The (112) surface of PaPdPtGe2 (P4/nmm) was studied in ML-r2SCAN meta-GGA, where its vacuum work function equals 4.23 eV.